Estimates, from a fitted model

Columns: ML-estimated highest zone-centre phonon frequency [cm⁻¹]; ML-estimated shear modulus [GPa]; ML-estimated volume per atom [Å³]; ML-estimated thermal conductivity κ [W/(m K)]
KFe2Cu3 is 290 25.0 17.58 19
Au1 O1 Y1 is 440 45.0 17.26 5.8
Ba1 Cr1 S3 is 390 28.1 22.2 0.9
Bi2O5Sb is 750 44.4 14.70 1.5
Y2CdTe4 is 190 16.3 33.8 1.4
TlFe3S3 is 400 18.7 18.45 1.4
Cd0.3Mn0.7Se is 220 13.9 25.6 2.2
IrAgNO is 760 46.5 12.66 17